Surrogate-model predictions

ML-HSE06 run on cubic Y2O3 (Ia-3), Ta atom occupying an Y site beside Fe on the Y site finished: binding energy (positive if they attract) (Fe_Y(0) + Ta_Y(+2) → Fe_Y–Ta_Y(+2)) = 0.25 eV
ML-estimated HSE06 run on α-Al2O3 (R-3c), Zr on the Al sublattice adjacent to an interstitial Cu atom finished: association energy for Zr_Al(-1) + Cu_i(-1) → Zr_Al–Cu_i(-2) = 1.29 eV
ML-estimated r2SCAN run on LiTaO3 (R3c), -1 state of mobile interstitial Br, rhombohedral finished: migration barrier = 1.07 eV
ML-r2SCAN run on tetragonal ZrO2, K(i) [+1] finished: long-range migration barrier = 1.62 eV
ML-estimated DFT-HSE06 run on 4H-SiC (P63mc), interstitial K next to interstitial vanadium (V, which isn't a vacancy) finished: binding energy (positive if they attract) (between neutral defects) = 1.23 eV
ML-estimated HSE06 run on zinc-blende GaAs (F-43m), B at a site normally held by Ga directly beside one Mo atom in place of a host Ga atom (remark: shallow levels aren't counted) finished: ε(+1/0) − E_V = 0.74 eV
ML-estimated HSE06 run on Hf0.5Zr0.5O2 in hafnia's polar orthorhombic form, with Hf and Zr in alternate (001) planes, Ca occupying one Zr site and a vacant O site side by side finished: binding energy for Ca_Zr(0) + v_O(+2) → Ca_Zr–v_O(+2) = 0.91 eV
estimated HSE06 run on wurtzite ZnO (P63mc), Cu_Zn substitution next to interstitial N finished: fixed-charge binding energy for Cu_Zn(0) + N_i(-1) → Cu_Zn–N_i(-1) = 0.52 eV
ML-HSE06 run on InGaZnO4 (P2/m), Al on the Ga sublattice next to the Y-on-Ga substitution, an ordered alloy finished: fixed-charge binding energy for Al_Ga(0) + Y_Ga(0) → Al_Ga–Y_Ga(0) = 0.06 eV
ML-predicted HSE06 run on polar orthorhombic HfO2 (Pca21), substitutional Lu on the Hf site as a nearest neighbour of one La atom in place of a host Hf atom finished: neutral binding energy = 0.73 eV
ML-predicted r2SCAN run on BAs (F-43m), 0 state of vacancy-assisted Cd on B sites (with V_B), zinc-blende finished: kinetic barrier to long-range diffusion = 3.85 eV
surrogate r2SCAN run on GaN, interstitially diffusing Mo in charge state +1, wurtzite finished: diffusion barrier = 1.26 eV
ML-HSE06 run on HfSiO4 (I41/amd), N on O's site next to interstitial Co (remark: shallow levels aren't counted) finished: energy of the +4/+3 transition below the conduction band bottom = 6.94 eV
estimated HSE06 run on β-Ga2O3, complex of S substituting for O and a F_i interstitial (remark: shallow levels aren't counted) finished: +3/+1 ionization level above the VBM = 1.39 eV
estimated HSE06 run on c-Si, Ni interstitial and Be substituting for Si on neighbouring sites finished: binding energy of the -1 complex = 1.08 eV
surrogate HSE06 run on sinoite (Si2N2O), N on O's site next to interstitial K (remark: shallow levels aren't counted) finished: 0/-2 level relative to the VBM = 6.01 eV